Crystal & Symmetry & Case & Method & Remark & Result \\
\hline
MoV₇S₈ & #148 & neutral v_S center, at the S-rich extreme & ML-r2SCAN & - & E_form 3.79 eV \\
Hf₄GeC₃ & #194 & - & ML-r2SCAN & - & bulk resistivity at room temperature 20.6 μΩ cm \\
glassy germanium-tellurium-sulfur (14 at.% Ge, 18 at.% Te and 68 at.% S) & - & - & ML-r2SCAN+D3 & a learned potential made the glass & estimated band gap E_g excluding band-tail states 1.69 eV \\
ZnB3Ru & P2/m & - & ML-PBEsol & - & bulk elastic modulus 222 GPa \\
InAs/In0.4375Al0.5625As0.125Sb0.875 on In0.0625Ga0.9375Sb(001) & - & - & ML-HSE06 with spin–orbit coupling & this method failed a lab check & CBM of In₀.₄₃₇₅Al₀.₅₆₂₅As₀.₁₂₅Sb₀.₈₇₅ relative to InAs 1.27 eV \\
GaAs₀.₈₁₂₅P₀.₁₈₇₅/In₀.₅Al₀.₅As interface on In₀.₂₅Al₀.₇₅As(001) & - & - & ML-HSE06 with spin–orbit coupling & this method failed a lab check & VBM of GaAs₀.₈₁₂₅P₀.₁₈₇₅ relative to In₀.₅Al₀.₅As 0.25 eV \\
Ta₂ZnCa₃O₉ & #164 & - & ML-r2SCAN+rVV10 & - & shear modulus μ 73 GPa \\
TlGeSbO₆ & #149 & - & ML-r2SCAN & - & formation enthalpy -1.43 eV atom⁻¹ \\
Zn₃MgTeS₃ & #160 & - & ML-DD-r2SCANH with spin-orbit coupling & - & estimated band gap E_g 2.32 eV \\
MoCuAg₂O₃F₄ & #89 & - & ML-HSE06 & - & estimated band gap E_g 3.06 eV \\
bilayer FeTeSe & - & - & ML-r2SCAN+rVV10 & this method failed a lab check & separation energy per unit area 0.443 J m-2 \\
zirconium & #229 & Cu at infinite dilution & ML-r2SCAN & - & enthalpy of dissolution of the solute from its elemental form 0.41 eV \\
Ac₂Cu₂Te₃S & #5 & - & ML-r2SCAN+rVV10 & - & effective mass of holes 0.61 mₑ \\
IrTa₃Zr₂ & #194 & - & ML-r2SCAN & - & plasma frequency 3.27 eV \\
AlN(0001̄)/Ta₂Se interface & - & - & ML-r2SCAN with HSE06 band edges & this method failed a lab check & E_c − E_F at the interface 3.00 eV \\
bilayer Mg(OH)2 & - & - & ML-r2SCAN+rVV10 & this method failed a lab check & separation energy per unit area 0.553 J m-2 \\
Al0.125Ga0.875As0.6875P0.3125/AlAs0.9375P0.0625 on In0.0625Ga0.9375As(001) & - & - & ML-HSE06 with spin–orbit coupling & this method failed a lab check & CBM of AlAs₀.₉₃₇₅P₀.₀₆₂₅ relative to Al₀.₁₂₅Ga₀.₈₇₅As₀.₆₈₇₅P₀.₃₁₂₅ -0.12 eV \\
ZrNiLi₂O₄ & #107 & - & ML-r2SCAN+U and HSE06 & - & total (electronic + ionic) dielectric constant 27.7 \\
film of Pd(111) on TeO₂(100) (paratellurite type) & - & - & ML-r2SCAN+rVV10 with HSE06 band edges & - & E_c − E_F at the interface 2.15 eV \\
tin & #227 & In at infinite dilution & ML-r2SCAN & - & enthalpy of dissolution of the solute from its elemental form 0.20 eV \\
β-Al₀.₅Sc₀.₂₅Ga₁.₂₅O₃/β-AlIn₀.₅Ga₀.₅O₃ interface on β-Ga₂O₃(010) & - & - & an ML model of a dielectric-dependent hybrid with spin–orbit coupling & this method failed a lab check & VBM of β-Al₀.₅Sc₀.₂₅Ga₁.₂₅O₃ relative to β-AlIn₀.₅Ga₀.₅O₃ 0.15 eV \\
Ti₃Sr₂O₈ & #12 & Li_Sr center, in the growth limit that most favours this defect & ML-r2SCAN with HSE06 band edges & further charges may be stable & formation energy (E_F = E_g/2) 0.80 eV \\
cubic In₂S₃(100) covered by β-WP₂(010), coincidence cell 2 & - & - & ML-r2SCAN+rVV10 with HSE06 band edges & this method failed a lab check & E_c − E_F at the interface -0.12 eV \\
non-crystalline iron-cobalt-boron (59 at.% Fe, 17 at.% Co and 24 at.% B) & - & - & ML-r2SCAN & a learned potential made the glass; the modulus is about 15% above a fully relaxed glass's & Young's modulus 188 GPa \\